None of the values below was calculated or measured; each is a machine-learned estimate of what the named method would yield. Some random noise has been added.

For a pair of adjacent defects in germanium comprising a substitutional Bi atom and Cu on a host lattice site, ML-predicted HSE06 gives the neutral complex binding energy as about 1.3 eV.
Turning to the nearest-neighbour pair of Zn on a host lattice site and a substitutional Bi atom in Si (Fd-3m), the ML-predicted HSE06 neutral complex binding energy amounts to 1.3 eV.
At the ML-predicted HSE06 level, the binding energy (neutral pair relative to its separate neutral parts, positive if bound) for the Sb_Si substitutional defect and a single C atom replacing Si in adjacent positions in the Si lattice is 0.0 eV.
The predicted neutral complex binding energy for the nearest-neighbour configuration of the Hf-on-Si substitution and the Ge_Si substitutional defect in silicon, using ML-predicted HSE06, is 0.1 eV.
The pair dissociation energy (energy needed to split the neutral pair into isolated neutral defects) obtained with ML-predicted HSE06 for Se substituting for Ge directly beside B occupying one Si site in SiGe, ordered as zinc blende (the real alloy is random) is 1.4 eV.
Using ML-predicted HSE06, we find that the neutral-pair binding energy (positive when the pair is more stable than its separate neutral parts) for the first-neighbour pair formed by substitutional Te on the Ge site and the S interstitial in germanium is 0.7 eV.
Modelling Au on the Si sublattice and Re on the Si sublattice side by side in SiGe, ordered as zinc blende (the real alloy is random) with ML-predicted HSE06, one finds that the association energy (energy released on pairing, with all species neutral) is 0.47 eV.
Within ML-predicted HSE06, the binding energy (energy released when two neutral defects form a neutral pair) for an extra Mn atom between lattice sites as a nearest neighbour of the Hf interstitial in SiGe comes to about 1.89 eV.
If you need the pairwise binding energy for the 1NN complex of an interstitial vanadium atom with the Ni_Si substitutional defect in Si (remark: all defects neutral), ML-predicted HSE06 gives 2.5 eV.
